CaGe$_{2}$O$_{5}$(010) contacted by WC(10-10); ML-r²SCAN+rVV10 with HSE06 band edges (remark: this method failed a lab check); electron barrier height: 0.74 eV
Si/Zn$_{x}$Cd$_{1-x}$S (x = 0.4375) heterojunction grown on Si$_{0.0625}$Ge$_{0.9375}$(001); ML-HSE06 + spin-orbit coupling (remark: this method failed a lab check); VBO (Si relative to Zn$_{0.4375}$Cd$_{0.5625}$S): 1.29 eV
glassy silicon titanium phosphorus oxide (Ti/(Si+Ti+P) = 0.22, P/(Si+Ti+P) = 0.1); ML-r²SCAN with HSE06's shift (remark: a learned potential made the glass; this method failed a lab check); estimated Tauc band gap: 4.82 eV
SrZr$_{x}$Sn$_{1-x}$O$_{3}$ (x = 0.25)/NaTaO$_{3}$ heterojunction grown on AgTa$_{0.75}$Nb$_{0.25}$O$_{3}$(001); an ML model of a dielectric-dependent hybrid + spin-orbit coupling (remark: this method failed a lab check); VBO (SrZr$_{0.25}$Sn$_{0.75}$O$_{3}$ relative to NaTaO$_{3}$): -0.33 eV